| Crystal | Symmetry | Theory | Electronic permittivity |
|---|---|---|---|
| Al2ZnPo2Te3S5 | P1, triclinic | ML-DFT-HSE06 | 9.1 |
| Mg32TeSe25S6 | R3m, rhombohedral | ML-r2SCAN and PBEsol+U | 4.41 |